Values estimated by a neural network:

Q: What does ML-DFT (r2SCAN) give for Mo4GaK2Cs3O16 (I-42d)?
A: The incompressibility is 23.4 GPa.

Q: What does ML-DFT (r2SCAN) give for InPtCa2O6 (P2_1/c)?
A: The incompressibility is 161 GPa.

Q: What does ML-DFT (r2SCAN) give for AlCoRh2 (Fm-3m)?
A: The incompressibility is 220 GPa.

Q: What does ML-DFT (r2SCAN) give for PdAcRbO3 (C2/m)?
A: The incompressibility is 77 GPa.